To the reader: each result here is what a machine-learned model estimates the named functional would give, not a calculation or measurement. Some random noise has been added.

Estimated hybrid DFT (HSE06) puts the complex binding energy (isolated defects minus complex) for neutral defects for a Co–Ta defect pair (Coᵢ–Taᵢ) in hexagonal BN at 2.3 eV.
The E_bind (neutral defects, positive = bound) that estimated hybrid DFT (HSE06) assigns to interstitial Cu next to interstitial N in theta-Al2O3 (C2/m) is 3.84 eV.
Checked the estimated hybrid DFT (HSE06) binding energy (positive if they attract) (between neutral defects) for the gold-scandium pair (Au_i–Sc_i) in 3C-carborundum and got 3.16 eV.
Property: binding energy of the complex (neutral pair from neutral constituents, positive means attraction); system: the zinc–strontium complex (Zn_i–Sr_Sn) in α-SnO; estimated hybrid DFT (HSE06) value: 0.4 eV.
The predicted pair binding energy (positive = bound) for neutral defects for interstitial Fe next to interstitial Ru in cubic Sc2O3 (Ia-3), using estimated hybrid DFT (HSE06), is about 0.74 eV.
Entry for an iron-on-lanthanum substitution paired with the aluminum interstitial in hexagonal La2O3: estimated hybrid DFT (HSE06) binding energy (positive if they attract) (between neutral defects) = 3.7 eV.
According to estimated hybrid DFT (HSE06), the binding energy of the complex for neutral pair from neutral constituents (positive means attraction) for the complex formed by a Bi-on-As substitution and a Br-on-As substitution in CuAu-type In₀.₅Ga₀.₅As (an ordered alloy) equals 0.4 eV.
With the estimated hybrid DFT (HSE06) functional, the binding energy (positive if they attract) (between neutral defects) for an Agᵢ-As_O pair in monoclinic HZO (Pc, an ordered alloy) works out to about 3.1 eV.
Evaluating the association energy for neutral pair from neutral constituents (energy cost of separating the pair) for Br on the C site complexed with a Fe interstitial defect in 4H-silicon carbide with estimated hybrid DFT (HSE06) gives about 1.1 eV.
Evaluating the neutral complex binding energy for 1L-WSe2 in which the V_W defect has captured an adsorbed H atom with estimated hybrid DFT (HSE06) gives 1.7 eV.
Within estimated hybrid DFT (HSE06), the binding energy Eb (neutral pair from neutral constituents, positive = bound) for a P–Au defect pair (P(Ca)–Au(i)) in cubic CaF2 comes to 4.8 eV.
With exchange and correlation described by estimated hybrid DFT (HSE06), the E_bind (neutral pair from neutral constituents, positive if bound) for the Cu-N pair (Cuᵢ–Nᵢ) in rhombohedral perovskite LaAlO₃ is about 4.0 eV.
Method: estimated hybrid DFT (HSE06); property: pair binding energy (neutral charge states, negative if unbound); structure: the Te vacancy next to a single Zr adatom in 1L-MoTe2; value: 1.7 eV.
Question: For the (As_O + Ta_i) complex in α-SnO, what is the binding energy (neutral pair from neutral constituents, > 0 is attractive) in estimated hybrid DFT (HSE06)? Answer: about 1.1 eV.
The estimated hybrid DFT (HSE06) functional places the pairing energy (positive if bound) for neutral defects for Se on N's site next to interstitial Al in BN (F-43m) at about -0.4 eV.
